# ML estimates for materials that may not exist

[ML-r2SCAN shifted to the HSE06 gap] BaZrWO6 in P-31c: refractive index for 589 nm light polarised normal to the c axis = 2.05
[ML-r2SCAN shifted to the HSE06 gap] F6O2SnZn3 in P-3m1, No. 164: refractive index for 589 nm light polarised normal to the c axis = 1.60
[ML-r2SCAN shifted to the HSE06 gap] HgMg4F10 in R-3m: refractive index for 589 nm light polarised normal to the c axis = 1.48
[ML-r2SCAN+U shifted to the HSE06 gap] Li2MoO4 in P4122, No. 91: refractive index for 589 nm light polarised normal to the c axis = 2.08
[ML-r2SCAN+U shifted to the HSE06 gap] AcAlO4 in I41/amd: refractive index for 589 nm light polarised normal to the c axis = 1.77
[ML-r2SCAN+rVV10 shifted to the HSE06 gap] Ag2CdSe4Si in I-42m, No. 121: refractive index for 589 nm light polarised normal to the c axis = 2.81
[ML-r2SCAN shifted to the HSE06 gap] Nb3SiO8 in I-42m: refractive index for 589 nm light polarised normal to the c axis = 2.52
[ML-r2SCAN+rVV10 shifted to the HSE06 gap] Be2F8HgTl2 in R-3m, No. 166: refractive index for 589 nm light polarised normal to the c axis = 1.77
[ML-r2SCAN+rVV10 shifted to the HSE06 gap] I2Zn in P42/nmc, No. 137: refractive index for 589 nm light polarised normal to the c axis = 2.22
[ML-r2SCAN+rVV10 shifted to the HSE06 gap] Mg7Te11Zn3 in P63/m, No. 176: refractive index for 589 nm light polarised normal to the c axis = 2.75
[ML-r2SCAN+rVV10 shifted to the HSE06 gap] Cd7Se8Zn in P6422, No. 181: refractive index for 589 nm light polarised normal to the c axis = 2.87
[ML-r2SCAN shifted to the HSE06 gap + SOC] AgBaF6Ir in P-31c, No. 163: refractive index for 589 nm light polarised normal to the c axis = 1.64
[ML-r2SCAN+rVV10 shifted to the HSE06 gap] ZnGeSb2 in I-42d: refractive index for 589 nm light polarised normal to the c axis = 4.35
[ML-r2SCAN+U shifted to the HSE06 gap] F6MgPt in P-31c, No. 163: refractive index for 589 nm light polarised normal to the c axis = 1.65
[ML-r2SCAN shifted to the HSE06 gap] Al2AsLiN4 in I-42m, No. 121: refractive index for 589 nm light polarised normal to the c axis = 2.10
[ML-r2SCAN+U+rVV10 shifted to the HSE06 gap] Br6GeIn2Mn in R3, No. 146: refractive index for 589 nm light polarised normal to the c axis = 2.43
[ML-r2SCAN+rVV10 shifted to the HSE06 gap] C6H6Br2 in P3221: refractive index for 589 nm light polarised normal to the c axis = 1.93
[ML-r2SCAN shifted to the HSE06 gap + SOC] CsTlGa2Cl8 in R-3: refractive index for 589 nm light polarised normal to the c axis = 1.77
[ML-r2SCAN shifted to the HSE06 gap] Co2TcO5 in I4/m: refractive index for 589 nm light polarised normal to the c axis = 3.02
[ML-r2SCAN shifted to the HSE06 gap] F6La2Zr in P-3m1, No. 164: refractive index for 589 nm light polarised normal to the c axis = 2.82
[ML-r2SCAN+U shifted to the HSE06 gap] BiCrS3 in R3c, No. 161: refractive index for 589 nm light polarised normal to the c axis = 4.13
[ML-r2SCAN shifted to the HSE06 gap + SOC] GaO3Y in R3c, No. 161: refractive index for 589 nm light polarised normal to the c axis = 2.02
[ML-r2SCAN shifted to the HSE06 gap] CsLiTe2Zn in I-4m2, No. 119: refractive index for 589 nm light polarised normal to the c axis = 2.60
[ML-r2SCAN+rVV10 shifted to the HSE06 gap] Np3PaSe8Tl3 in R-3m, No. 166: refractive index for 589 nm light polarised normal to the c axis = 3.01